Surrogate-model predictions

{"formula": "orthorhombic HfO2", "sg": "Pca21", "case": "(C_O + F_i) complex", "xc": "ML-predicted HSE06", "remark": "shallow levels aren't counted", "transition level below conduction band (+1/0) [eV]": 2.8}
{"formula": "cubic CaF2", "sg": "Fm-3m", "case": "(Ge_Ca + In_Ca) complex", "xc": "estimated HSE06", "remark": "shallow levels aren't counted", "transition level below conduction band (-2/-3) [eV]": 1.26}
{"formula": "wurtzite GaN", "sg": "P63mc", "case": "Se on N's site next to Ta on Ga's site", "xc": "ML-predicted HSE06", "remark": "shallow levels aren't counted", "transition level below conduction band (+2/+1) [eV]": 1.04}
{"formula": "AlN", "case": "(In_Al + Cl_i) complex", "xc": "ML-predicted HSE06", "remark": "shallow levels aren't counted", "transition level below conduction band (0/-1) [eV]": 2.46}